Crystal & Space group & Case & Method & Remark & Result \\
\hline
Mo(111) [Im$\bar{3}$m] contact on K$_{2}$PtS$_{2}$(001) [Immm] & - & - & ML-r²SCAN+rVV10 with HSE06 band edges & this method failed a lab check & n-type barrier height 0.3 eV \\
Al2Ir5GaB2 & P4/mbm & neutral Ir vacancy, Ir-rich & ML-DFT-r2SCAN & - & ΔE$_{f}$ 1.3 eV \\
Ge(111)–TiFe interface & - & - & ML-r²SCAN with HSE06 band edges & this method failed a lab check & n-type barrier height 0.5 eV \\
crystalline TaZrN$_{2}$ gate on a-HfSiO$_{4}$, with 2 interfacial O atoms per nm² & - & - & ML-DFT-r2SCAN & a learned potential made the glass & unrelaxed W$_{sep}$ 1.4 J/m2 \\
amorphous Si$_{0.35}$Mg$_{0.24}$Ta$_{0.2}$Al$_{0.21}$O$_{1.19}$N$_{0.38}$ & - & - & ML-DFT-r2SCAN & a learned potential made the glass & formation energy E$_{f}$ -2.5 eV/atom \\
Sr$_{2}$PrInTe$_{5}$ & Cmc2$_{1}$, No. 36 & - & ML-r²SCAN+rVV10 & - & ΔH$_{f}$ -1.5 eV/atom \\
Ca2Rh3 & Cmce & (010) surface & ML-DFT-r2SCAN & - & E$_{vac}$ − E$_{F}$ 2.7 eV \\
Ba$_{2}$Sr$_{3}$B$_{5}$Mo$_{30}$ & R$\bar{3}$m, No. 166 & - & ML-DFT-r2SCAN & - & plasma frequency ω$_{p}$ 2.9 eV \\